Estimated by a model fitted to DFT

Formula, Symmetry, System, Theory, Remark, Result
α-quartz SiO2, P3221, Fe on Si's site next to Mg on Si's site, ML-HSE, shallow levels aren't counted, (-2/-3) CTL above the VBM 5.04 eV
baddeleyite-type hafnium dioxide, -, lithium at an interstitial site adjacent to fluorine at an interstitial site, ML-estimated HSE, shallow levels aren't counted, (0/-2) CTL above the VBM 5.68 eV
monoclinic zirconium oxide, P2_1/c, substitutional tungsten on the zirconium site adjacent to substitutional copper on the zirconium site, ML-estimated HSE, shallow levels aren't counted, (+2/+1) CTL above the VBM 0.6 eV
α-aluminium oxide, R-3c, substitutional lanthanum on the aluminum site adjacent to substitutional beryllium on the aluminum site, ML-estimated HSE, shallow levels aren't counted, (0/-1) CTL above the VBM 1.74 eV
4H-SiC, P63mc, "S on C's site next to interstitial vanadium (V, which isn't a vacancy)", surrogate HSE, shallow levels aren't counted, (+4/+3) CTL above the VBM 0.54 eV
C (carbon), Fd-3m, cobalt at an interstitial site adjacent to a substitutional tin atom, ML-predicted HSE, shallow levels aren't counted, (0/-1) CTL above the VBM 4.11 eV